# A fitted model's guesses (not simulated directly)

Formula; Symmetry; Theory; Remark; Result
amorphous Si37Ga12Se51; -; ML-r²SCAN+rVV10; a learned potential made the glass; energy of formation -0.30 eV/atom
Pt7Hg; Fm-3m; ML-DFT-r2SCAN; without LO-TO splitting; highest-frequency Γ mode without LO–TO splitting 199 cm^-1